Surrogate-model predictions

crystal, symmetry, system, method, remark, charge-state transition level (4−/2−) referenced to the VBM [eV]
monoclinic ZrO2, P21/c, Li on Zr's site next to N on O's site, ML-estimated HSE, shallow levels aren't counted, 2.88